formula	space group	case	theory	result
Ga₆Ag₃Sn	R3̄m, rhombohedral	(101̄1) facet	ML-r²SCAN	r²SCAN adsorption energy of H 0.21 eV
TaWCo	P4/nmm, tetragonal	(0 0 1) facet	an ML model of the study of adsorption in HSE06 (starting from r2SCAN's structures)	hybrid-DFT (HSE06) adsorption energy for *O -1.74 eV
BaCa₇Ni₈Rh₁₆C₈	Cm, monoclinic	(1 0 0) facet	ML-RPBE	H adsorption energy (RPBE) -0.60 eV
SrAuZnSn₂	I4̄m2, tetragonal	(1 0 0) facet	ML-r²SCAN	r²SCAN adsorption energy of F -1.78 eV
VBiO4	Cmmm	(010) surface	an ML model of the study of adsorption in HSE06 (starting from r2SCAN's structures)	hybrid-DFT (HSE06) adsorption energy for *O 3.60 eV
InGe	P2₁/m, monoclinic	(0 1 1) facet	an ML model of the study of adsorption in HSE06 (starting from r2SCAN's structures)	hybrid-DFT (HSE06) adsorption energy for *H 0.07 eV
BaCdSiS4	Ama2	(140) surface	an ML model of the study of adsorption in HSE06 (starting from r2SCAN's structures)	hybrid-DFT (HSE06) adsorption energy for *H 1.35 eV
FeN	F-43m	(111) surface	ML-r²SCAN	DFT-r2SCAN COOH adsorption energy -1.40 eV
NaGdB₂As₆H₈N₆	C2/c, monoclinic	(1 1 1̄) facet	ML-r²SCAN	DFT-r2SCAN CO adsorption energy -0.48 eV
Pd₂PtAs	Pnma, orthorhombic	(1 0 1) facet	ML-r²SCAN	r²SCAN adsorption energy of H -0.46 eV
La₂AlGe₂	C2/m, monoclinic	(0 0 1) facet	ML-RPBE	OH adsorption energy using the revised PBE functional of Hammer, Hansen and Nørskov -1.35 eV
Mg2AlGe2P5	P21	(201) surface	ML-RPBE	O adsorption energy (RPBE) -0.19 eV